ML estimates (not first-principles results):

Q: What does ML-r2SCAN+rVV10 with HSE06 band edges give for PdTe₂ (0001) deposited on Sr₂GeSe₄ (100), lattice match 2 (remark: this method failed a lab check)?
A: The electron barrier is 1.5 eV.

Q: What does ML-r2SCAN+rVV10 with HSE06 band edges give for P6/mmm YSi2(10-10) on F-43m GaP(100) (remark: this method failed a lab check)?
A: The electron barrier is 1.4 eV.

Task: estimate the ML-r2SCAN+rVV10 with HSE06 band edges result for Cmcm ZrSi(010) on F-43m CdS(110) (remark: this method failed a lab check).
Answer: electron barrier 0.1 eV

Task: estimate the ML-r2SCAN+rVV10 with HSE06 band edges result for Ti₅Si₄ (001) deposited on Te (10-10) (remark: this method failed a lab check).
Answer: electron barrier 0.4 eV

Task: estimate the ML-r2SCAN+rVV10 with HSE06 band edges result for HoRh (110) deposited on ScPtSb (100) (remark: this method failed a lab check; 4f levels left out).
Answer: electron barrier 0.8 eV

Q: What does ML-r2SCAN+rVV10 with HSE06 band edges give for LiZn (111) deposited on Mg₂Sn (111) (remark: this method failed a lab check)?
A: The electron barrier is 0.0 eV.

Task: estimate the ML-r2SCAN+rVV10 with HSE06 band edges result for Ti₂AlC (0001) deposited on Ca₂Sn (100) (remark: this method failed a lab check).
Answer: electron barrier 0.0 eV

Task: estimate the ML-r2SCAN+rVV10 with HSE06 band edges result for TiSe₂ (0001) deposited on LaScO₃ (001), lattice match 2 (remark: this method failed a lab check).
Answer: electron barrier 4.5 eV